Learned estimates of DFT results for known or invented materials.

* Zn2Si3O8 (P4332), (110) surface, from the bulk band edges: ML-HSE06 ionisation energy 9.08 eV
* Na2Mg2IrH6 (Pnma), (101) surface, from the bulk band edges: ML-HSE06 ionisation energy 3.42 eV
* BaSi4O9 (Ama2), (010) surface, from the bulk band edges: ML-r2SCAN ionisation energy 7.87 eV
* ordered BaSe0.5S0.5 (P4/mmm), (100) slab, from the bulk band edges: ML-r²SCAN+rVV10 ionisation energy 4.70 eV
* NiTlPS4 (Pna2_1), (110) slab, from the bulk band edges: ML-HSE06 ionisation energy 6.13 eV
* Cs2PaGe3Te6Se3 (Cmcm), (010) surface, from the bulk band edges: ML-r2SCAN ionisation energy 3.49 eV
* PdCrMn2LiO8 (P2_12_12_1), (001) slab, from the bulk band edges: ML-r²SCAN+U ionisation energy 6.53 eV
* magnesium silicon nitride (I-42d), (101) slab, from the bulk band edges: ML-HSE06 ionisation energy 5.45 eV
* SrVCuAsO7 (P63/mmc), (10-12) surface, from the bulk band edges: ML-HSE06 ionisation energy 8.16 eV
* Fe3Se4S2 (Pm), (001) slab, from the bulk band edges: ML-HSE06 ionisation energy 5.46 eV
* AgAlTe2 (I-42d), (102) surface, from the bulk band edges: ML-HSE06 ionisation energy 5.67 eV
* Ca2AsF (Cmce), (001) slab, from the bulk band edges: ML-r²SCAN+rVV10 ionisation energy 3.16 eV
* Al8Bi2O15 (P-1), (001) slab, from the bulk band edges: ML-HSE06 ionisation energy 6.21 eV
* Pr2TeSeBr2 (P2_1), (10-1) slab, from the bulk band edges: ML-r²SCAN+rVV10 (remark: 4f levels left out) ionisation energy 5.54 eV
* LaSc3O6 (Cmc2_1), (110) slab, from the bulk band edges: ML-r2SCAN ionisation energy 5.51 eV
* CsSiTe2 (P4_2/nmc), (101) slab, from the bulk band edges: ML-HSE06 ionisation energy 4.53 eV